However they are worded, all statements below give machine-learned estimates of the named method's results, not calculations or measurements. Some random noise has been added.

Question: For an overlayer of Be(0001) on rutile-type MgF2(101) with Cl at a dose of 5.9e14 cm^-2 at the buried interface (remark: this method failed a lab check: a work of adhesion's change between two substrates), what is the relaxed work of separation (impurity left on the energetically preferred surface) in ML-predicted r2SCAN+rVV10? Answer: 0.2 J/m2.
Within ML-predicted r2SCAN+rVV10, the work of separation for the Ti(0001)/WC-ended W2C(110) (ζ-Fe2N structure) boundary decorated with 8.8e14 atoms/cm² of O (remark: this method has passed no lab check, and failed one on pairs that react) comes to 3.7 J/m².
Note that the ML-predicted HSE06 neutral-pair binding energy (positive when the pair is more stable than its separate neutral parts) for a complex of an extra Pd atom between lattice sites and one S atom in place of a host Si atom at nearest-neighbour separation in silicon is 1.0 eV.
The separation energy per unit area (after relaxation, impurity kept on the side that minimizes the energy) that ML-predicted r2SCAN assigns to Pt(001) bonded to SiO2(101) (α-cristobalite structure) with a sheet density of 4.9e14 Mg atoms per cm² in between (remark: not checked against measurements) is 0.32 J/m².
For the association energy (energy released on pairing, with all species neutral) of the Ta adatom and Al substituting for Mo on neighbouring sites in monolayer MoS2, ML-predicted HSE06 yields 2.5 eV.
Modelling one Sb atom in place of a host B atom immediately neighbouring interstitial Hf in zinc-blende BAs with ML-predicted HSE06, one finds that the binding energy (separated minus paired, all defects neutral) is -0.57 eV.
For the In(101)/Al-ended Ta2AlC(0001) (211 MAX structure) boundary decorated with 6.1 N atoms per square nanometre (remark: this method has passed no lab check, and failed one on pairs that react), the impurity-modified work of separation expected from ML-predicted r2SCAN+rVV10 is 0.99 J/m².
With the ML-predicted HSE06 functional, the pairwise binding energy for the 1NN complex of Ru on the Be sublattice with Sb occupying one Be site in BeO (P63mc) (remark: all defects neutral) works out to about 2.3 eV.
Note on O at a site normally held by N as a nearest neighbour of an extra Sc atom between lattice sites in BN (P63/mmc) (remark: all defects neutral): pair binding energy with ML-predicted HSE06 is about 0.97 eV.
Turning to an interface between In (body-centred tetragonal) and Si(111) containing Se occupying one Si site (remark: an idealized interface), the ML-predicted r2SCAN bulk-to-interface segregation energy amounts to -1.9 eV.
Note on a defect pair in SiGe, ordered as zinc blende (the real alloy is random) with Ni at a site normally held by Si next to the Li-on-Si substitution: neutral complex binding energy with ML-predicted HSE06 is 0.6 eV.
Going by ML-predicted r2SCAN, the separation energy per unit area (after relaxation, impurity kept on the side that minimizes the energy) for Be(0001) on B-ended aluminium diboride-type TaB2(0001) with 6.9e14 S atoms per square centimetre where the two meet (remark: not checked against measurements) should be 0.5 J/m2.
ML-predicted HSE06 puts the defect-pair binding energy (all species neutral, positive for attraction) for a single Sb atom replacing Hf adjacent to interstitial C in HfZrO4 (Pc) at about 3.2 eV.
At the ML-predicted HSE06 level, the pair binding strength (energy by which the neutral pair lies below its separate neutral constituents) for the nearest-neighbour configuration of the Cl interstitial and an interstitial Ta atom in 4H-SiC is 2.1 eV.
Using ML-predicted r2SCAN, we find that the segregation energy (minimum dopant energy over interface sites minus its energy within the semiconductor) for Ge on a host lattice site at the interface that Si(001) forms with Cr3Si (A15) (remark: an idealized interface) is 0.19 eV.
The ML-predicted r2SCAN segregation energy (energy change on moving the dopant from inside the semiconductor to its most stable interface site) for one S atom in an interstitial position at the boundary between Si(110) and a film of EuSi2 (remark: an idealized interface) is -4.0 eV.
